1. LaRhBa (C2/m): ML-r2SCAN+rVV10 absorptive part of the interband relative permittivity at 0.75 eV 29.3